| Compound | Symmetry | System | Method | Remark | Result |
|---|---|---|---|---|---|
| TlSr$_{2}$(OH)$_{7}$ | C2/c | - | ML-hybrid DFT (HSE06) | - | high-frequency dielectric constant ε$_{∞}$ 2.90 |
| Ba$_{2}$BiInO$_{5}$ | C2/m | - | ML-r²SCAN+rVV10 | - | isotropic average of the lattice thermal conductivity tensor at 300 K without isotopic disorder (phonon Boltzmann equation, r2SCAN meta-GGA) 2.07 W m-1 K-1 |
| Be$_{2}$ZnTe$_{3}$ | Cc | - | ML-DFT (r2SCAN) | - | optical dielectric constant calculated with r2SCAN 7.21 |
| MoS$_{4}$O$_{4}$F$_{6}$ | P$\bar{1}$ | - | ML-r²SCAN+U+rVV10 | - | modulus of rigidity (G) 8.8 GPa |
| amorphous Ti79Nb13Ta8 oxide | - | - | ML-r²SCAN with HSE06's shift | a learned potential made the glass; this method failed a lab check | estimated Tauc optical gap 4.04 eV |
| rock-salt MgO(100) on top of tetragonal HgCdTe$_{2}$(100) [zincblende (110)] | - | - | ML-r²SCAN+rVV10 | this method failed a lab check | ideal work of separation 0.26 J/m^2 |
| Y2AgGa3 | Fmmm | - | ML-DFT (r2SCAN) | - | Drude plasma frequency 3.90 eV |
| B$_{6}$H$_{2}$Br$_{3}$OTl | C2/c | (001) surface, from the bulk band edges | ML-r²SCAN+rVV10 | - | ionisation energy 6.13 eV |